# ML estimates for materials that may not exist

La₃ZnSn₂ intermetallic [Pnma], (011)-oriented surface by ML-DFT-r2SCAN => surface formation energy 0.85 J/m^2
Yb2Sc3Ga2B4Rh13 [R-3m] by ML-DFT-r2SCAN => unscreened plasma frequency 2.56 eV
tin cerium oxide (Sn₆CeO₈) [Fm3̄m], temperature: 300 by ML-DFT-r2SCAN => mean κ_lat at 300 K with no phonon–isotope scattering (r2SCAN phonon BTE) 2.75 W/m-K
Cs3Zn2PaO6 [P-3m1], (02-21) surface by ML-DFT-r2SCAN => surface formation energy 0.47 J/m^2
α-aluminium, isolated Sc impurity by ML-DFT-r2SCAN => enthalpy of solution from the pure element -1.22 eV
Ac(SO4)Br [C2/m] by ML-DFT-r2SCAN => average electron effective mass 1.13 mₑ
FeTi/a-SiO₂ gate stack by ML-DFT-r2SCAN (remark: a learned potential made the glass; this method failed a lab check) => metal gate effective work function 3.67 eV
amorphous Te50Si18Sn17Mo15 oxide by ML-r²SCAN with HSE06's shift (remark: a learned potential made the glass; this method failed a lab check) => estimated optical band gap E_g from the Tauc plot 3.61 eV
Ba2Hf2(O2)F10 [C2/m] by ML-r²SCAN+rVV10 => average electron effective mass 14.0 mₑ
tetragonal PbTiO₃(210) deposited on cubic KZnF₃(100) by ML-r²SCAN+rVV10 with HSE06 band edges => barrier height for holes going from PbTiO₃ to KZnF₃ 2.64 eV
orthorhombic CaSO₄(100) deposited on tetragonal YPO₄(110) by ML-r²SCAN+rVV10 with HSE06 band edges => barrier height for holes going from CaSO₄ to YPO₄ -0.05 eV
amorphous Si8Ge8Se76Te8 by ML-r²SCAN+rVV10 (remark: a learned potential made the glass) => E 12.9 GPa
Al₀.₆₈₇₅Ga₀.₃₁₂₅P₀.₂₅Sb₀.₇₅/ZnSe₁₋ₓTeₓ (x = 0.625) interface on InP(110) by ML-HSE06 + SOC (remark: this method failed a lab check) => barrier height for electrons going from Al₀.₆₈₇₅Ga₀.₃₁₂₅P₀.₂₅Sb₀.₇₅ to ZnSe₀.₃₇₅Te₀.₆₂₅ 0.02 eV
Ca₃Cu₂In₃ intermetallic [Cmcm], (010)-oriented surface by ML-DFT-r2SCAN => E_vac − E_F 2.88 eV
PrInBi [Cmcm], (131) surface by ML-r²SCAN+rVV10 => E_vac − E_F 3.72 eV
Co₈₆Sc₁₄ glass by ML-DFT-r2SCAN (remark: a learned potential made the glass) => ρ 7.68 g/cm^3
WCr₃Ni₁₂ intermetallic [P4/mmm] by ML-DFT-r2SCAN => bulk modulus K 214 GPa
copper rhenium vanadium fluoride (CuRe₂VF₁₁) [C2/m] by ML-r²SCAN+U => average electron effective mass 7.5 mₑ
Lu₆Si₄O₁₇ [P2/c], Si-site Al, at the allowed chemical potentials that minimize its formation energy by ML-r²SCAN with HSE06 band edges (remark: further charges may be stable) => midgap formation energy 0.00 eV
strontium nickel nitride (Sr₂NiN₂) [I4/mmm], Sr antisite on the Ni site by ML-DD-RSH-CAM (remark: further charges may be stable) => (+/0) level relative to the valence band maximum 1.17 eV
V₂O₃(SeO₃)₂ [P2₁/c] by ML-HSE06, on the structure from r²SCAN => HSE06 electronic dielectric constant 4.32
film of Au(001) on Nb₂O₅(111) by ML-r²SCAN+rVV10 with HSE06 band edges => n-type barrier height 0.85 eV
P-421m BaS3(100) on P63mc ZnO(11-20) by ML-r²SCAN+rVV10 with HSE06 band edges => barrier height for holes going from BaS₃ to ZnO 1.24 eV
potassium nickel sulfide (K₂NiS₂) [Immm] by ML-r²SCAN+rVV10 => mean κ_lat at 300 K with no phonon–isotope scattering (r2SCAN phonon BTE) 4.9 W/m-K
ordered Hg₀.₂Cd₀.₈Te [I4̄] by ML-r²SCAN+rVV10 => E_f -0.45 eV atom⁻¹
HfThV₂O₈F₂ [P4/n] by ML-r²SCAN and r²SCAN+rVV10 => static dielectric constant ε_0 15.5
Ti₇B₈S₈ [P3m1] by ML-DFT-r2SCAN => estimated E_g 0.00 eV
Pt₄MgSn intermetallic [Amm2], (102)-oriented surface by ML-DFT-r2SCAN => surface formation energy 1.35 J/m^2
Ru₃Tl/a-HfO₂ gate stack by ML-DFT-r2SCAN (remark: a learned potential made the glass; this method failed a lab check) => metal gate effective work function 4.17 eV
lithium titanium oxide (Li₂Ti₄O₉) [C222₁] by ML-DFT-HSE06 => static dielectric constant ε_0 24.0
K2GdTi2TlO8 [Pma2] by ML-DFT-r2SCAN => bulk modulus K 95 GPa
MgHg2Te2S [Cmc21] by ML-DFT-r2SCAN => optical dielectric constant calculated with r2SCAN 8.3